Values estimated by a neural network for materials that may not exist (not simulated directly)

ML-DFT (r2SCAN) run on SrBiGa3O7 (Cmm2), at a temperature of 300 K finished: κ_L (isotopically pure) = 1.3 W/mK
ML-BEEF-vdW, on RPBE's structures run on CaNiSn(221) surface (Pnma) finished: energy of adsorption E_ad of hydrogen at the BEEF-vdW level = -0.6 eV
ML-r2SCAN+rVV10 run on C14H16P2S2 (P21/c) finished: effective mass of holes = 5 mₑ
ML-DFT (r2SCAN) run on KAgIn2(021) surface (Cmcm) finished: work function φ = 2.7 eV
an ML model of a dielectric-dependent hybrid + SOC run on PbTiO3/BaTiO3 heterostructure on a (001) BaSn0.25Ti0.75O3 substrate (remark: this method failed a lab check) finished: E_v(PbTiO3) - E_v(BaTiO3) = 0.8 eV
ML-DFT (r2SCAN) run on Sr3Co (Pnma) finished: intrinsic resistivity at 300 K = 66 μΩ cm
ML-r2SCAN, quasi-harmonic to first order run on Ho5Zn4 (P63/mcm) finished: r2SCAN-calculated average linear thermal expansivity at room temperature = 14 ppm/°C
ML-DFT (r2SCAN) run on LiY(CO3)2 (C2/c) finished: ε_∞ = 2.8
ML-r2SCAN+rVV10 with HSE06 band edges run on Ba3As14(010)/AlInP2(112) [zincblende (110)] interface finished: E_v(Ba3As14) - E_v(AlInP2) = -0.1 eV
ML-DFT (r2SCAN) run on Na2GaAlO4 (I-4) finished: CBM effective mass = 0.4 mₑ
ML-hybrid DFT (HSE06) run on In2MgBr4 (P4/mbm) finished: estimated E_g = 2.7 eV
ML-r2SCAN+rVV10 run on CaCN2(11-20) with a ThO2(110) overlayer (remark: this method failed a lab check) finished: work of interfacial separation = 1.6 J m-2
ML-DFT (r2SCAN) run on Ra3Ba13O16 (Im-3m) finished: bulk modulus B_0 = 73 GPa
ML-HSE06+D3 run on TlSI (R3m) finished: estimated E_g = 1.5 eV
ML-DFT (r2SCAN) run on Au3Sb on top of a-HfO2, with 2 interfacial O atoms per nm² (remark: a learned potential made the glass) finished: W_sep (unrelaxed) = 1.7 J m-2
ML-r2SCAN+rVV10 run on BaAl2Se4 (I4/m) finished: G-modulus = 19 GPa